Predictions of a model fitted to DFT for known or invented materials (not calculations).

crystal  space group  theory  conduction-band effective mass [mₑ]
PbNbF7  P21/m  ML-DFT (r2SCAN)  8
Mg3B6C8  C2/c  ML-DFT (r2SCAN)  0.5
LiBaB9O15  R3c  ML-DFT (r2SCAN)  0.6
Mg3Al2GeBBrN6  P-1  ML-DFT (r2SCAN)  0.4